Surrogate-model predictions

Q: What does surrogate r2SCAN+rVV10 give for a LaCu2(10-11)/tantalum diarsenide (20-1) stack?
A: The work of separation per unit area is 2.47 J/m2.

Task: estimate the surrogate r2SCAN+rVV10 result for a ScRh3(111)/antimony(0001) stack.
Answer: work of separation per unit area 2.17 J/m2

Task: estimate the surrogate r2SCAN+rVV10 result for F-43m BN(110) on I4/mmm KAgO(110).
Answer: work of separation per unit area 0.53 J/m2

Q: What does surrogate r2SCAN+rVV10 give for a praseodymium aluminate (0001)/lanthanum gallate (110) stack?
A: The work of separation per unit area is 2.86 J/m2.

Task: estimate the surrogate r2SCAN+rVV10 result for Pd(001) on Hf-ended HfB2(0001) (aluminium diboride structure) (remark: this method has passed no lab check, and failed one on pairs that react).
Answer: interface separation energy 5.95 J/m2

Task: estimate the surrogate r2SCAN+rVV10 result for a trivanadium silicide (110)/rhombohedral alumina(01-12) stack (remark: this method failed a lab check: work of separation).
Answer: work of separation per unit area 2.32 J/m2

Q: What does surrogate r2SCAN+rVV10 give for a Ni5Ge3(110)/indium nitride (11-20) stack (remark: this method failed a lab check: work of separation)?
A: The work of separation per unit area is 2.42 J/m2.

Task: estimate the surrogate r2SCAN+rVV10 result for P-421c Pd4Se(001) on P63/mmc Ti(10-11).
Answer: work of separation per unit area 5.07 J/m2

Task: estimate the surrogate r2SCAN+rVV10 result for I4/mmm NbPd3(112) on Pm-3m FeCo(110).
Answer: work of separation per unit area 4.36 J/m2

Task: estimate the surrogate r2SCAN+rVV10 result for a HfRu(100)/hafnium disilicide (001) stack.
Answer: work of separation per unit area 4.4 J/m2

Q: What does surrogate r2SCAN+rVV10 give for Fd-3m MgCu2(111) on Cmc21 Ag5SbS4(110) (remark: this method failed a lab check: work of separation)?
A: The work of separation per unit area is 1.93 J/m2.

Task: estimate the surrogate r2SCAN+rVV10 result for Fm-3m Cu(100) on I4/mmm TiGa3(101).
Answer: work of separation per unit area 2.92 J/m2